Surrogate-model predictions

platinum manganese (110)/niobium triselenide (10-1) interface by estimated r2SCAN+rVV10 → ideal work of separation (W_sep) 1.3 J m-2
YbHg (110)/ZrPtGe (100) interface by estimated r2SCAN+rVV10 → ideal work of separation (W_sep) 2.4 J m-2
tantalum carbide (100)/A15 tungsten (100) interface by estimated r2SCAN+rVV10 → ideal work of separation (W_sep) 4 J m-2
NbIr3 (111)/germanium selenide (100) interface by estimated r2SCAN+rVV10 (remark: this method failed a lab check: work of separation) → ideal work of separation (W_sep) 2.1 J m-2
HoTl (111)/iridium (100) interface by estimated r2SCAN+rVV10 → ideal work of separation (W_sep) 4.4 J m-2
zirconium disilicide (001)/cubic zinc sulfide (100) interface by estimated r2SCAN+rVV10 (remark: this method failed a lab check: work of separation) → ideal work of separation (W_sep) 1.2 J m-2
argon (110)/platinum(II) sulfide (101) interface by estimated r2SCAN+rVV10 → ideal work of separation (W_sep) 0.1 J m-2
pentaniobium trisilicide (100)/distrontium silicide (100) interface by estimated r2SCAN+rVV10 (remark: this method failed a lab check: work of separation) → ideal work of separation (W_sep) 1.9 J m-2
zirconium silicon sulfide (001)/TaRu (101) interface by estimated r2SCAN+rVV10 → ideal work of separation (W_sep) 2 J m-2
Fd-3m LiGa(111) on Pnma TlAgTe(001) by estimated r2SCAN+rVV10 (remark: this method failed a lab check: work of separation) → ideal work of separation (W_sep) 0.9 J m-2
P4/mcc TaTe4(110) on Pm-3m TaIr3(110) by estimated r2SCAN+rVV10 → ideal work of separation (W_sep) 2.3 J m-2
platinum (100)/ScPtSb (100) interface by estimated r2SCAN+rVV10 (remark: this method failed a lab check: work of separation) → ideal work of separation (W_sep) 3.5 J m-2
gold (110)/MgRh2O4 (110) interface by estimated r2SCAN+rVV10 (remark: this method failed a lab check: work of separation) → ideal work of separation (W_sep) 2.1 J m-2
Fd-3m YNi2(110) on R-3m RbSmS2(10-14) by estimated r2SCAN+rVV10 (remark: this method failed a lab check: work of separation) → ideal work of separation (W_sep) 1.6 J m-2
molybdenum diphosphide (010)/calcium selenide (100) interface by estimated r2SCAN+rVV10 (remark: this method failed a lab check: work of separation) → ideal work of separation (W_sep) 0.4 J m-2
barium aluminate (0001)/rhombohedral lanthanum aluminate (0001) interface by estimated r2SCAN+rVV10 → ideal work of separation (W_sep) 1.9 J m-2
magnesium iodide (0001)/rubidium oxide (111) interface by estimated r2SCAN+rVV10 → ideal work of separation (W_sep) 0.2 J m-2
Zr3Si (100)/cobalt disilicide (110) interface by estimated r2SCAN+rVV10 → ideal work of separation (W_sep) 4.3 J m-2
Ta5N6 (0001)/LaMg3 (111) interface by estimated r2SCAN+rVV10 → ideal work of separation (W_sep) 3.5 J m-2
zirconium (10-10)/cobalt distannide (101) interface by estimated r2SCAN+rVV10 → ideal work of separation (W_sep) 2.9 J m-2
Zr5Ge3 (10-10)/zinc tin arsenide (110) interface by estimated r2SCAN+rVV10 (remark: this method failed a lab check: work of separation) → ideal work of separation (W_sep) 2.5 J m-2
titanium (0001)/thulium (0001) interface by estimated r2SCAN+rVV10 → ideal work of separation (W_sep) 3.2 J m-2
silver indium sulfide (101)/CuScS2 (11-20) interface by estimated r2SCAN+rVV10 → ideal work of separation (W_sep) 0.9 J m-2
Sr3Sn2O7 (100)/beryllium telluride (110) interface by estimated r2SCAN+rVV10 → ideal work of separation (W_sep) 0.7 J m-2
Al-terminated Ti2AlN (0001)–vanadium (110) interface by estimated r2SCAN+rVV10 (remark: this method has passed no lab check, and failed one on pairs that react) → separation work 4 J m-2
C2/c GdNbO4(110) on P4/mbm RbAlF4(100) by estimated r2SCAN+rVV10 → ideal work of separation (W_sep) 1.1 J m-2
dysprosium dihydride (111)/Pt3Ge2 (001) interface by estimated r2SCAN+rVV10 → ideal work of separation (W_sep) 2.1 J m-2
NbGa3 (101)/magnesium tungstate (010) interface by estimated r2SCAN+rVV10 (remark: this method failed a lab check: work of separation) → ideal work of separation (W_sep) 0.6 J m-2
palladium (100)/Cu2HgSiTe4 (001) interface by estimated r2SCAN+rVV10 (remark: this method failed a lab check: work of separation) → ideal work of separation (W_sep) 2.3 J m-2
potassium magnesium fluoride (100)/Ba3TiS5 (001) interface by estimated r2SCAN+rVV10 → ideal work of separation (W_sep) 0.6 J m-2
scandium monogermanide (010)/RbPrSe2 (10-14) interface by estimated r2SCAN+rVV10 (remark: this method failed a lab check: work of separation) → ideal work of separation (W_sep) 0.7 J m-2
V3Ge (110)/indium (101) interface by estimated r2SCAN+rVV10 → ideal work of separation (W_sep) 2.9 J m-2